Machine-learning estimates, not calculations

Within surrogate r²SCAN+rVV10, a SiTe2(0001)/BaSe(100) stack (remark: this method failed a lab check: work of separation) is found to have a work of separation of 0.44 J/m².
Within surrogate r²SCAN+rVV10, I-42d ZnGeAs2(110) on Pnnm PtO2(100) is found to have a work of separation of 2.19 J/m².
a Ba2Nb5O9(001)/cubic CuI(100) stack was studied in surrogate r²SCAN+rVV10 (remark: this method failed a lab check: work of separation), where its work of separation equals 0.95 J/m².
Within surrogate r²SCAN+rVV10, a LiRhO2(10-14)/Ba2ZnO3(001) stack is found to have a work of separation of 1.24 J/m².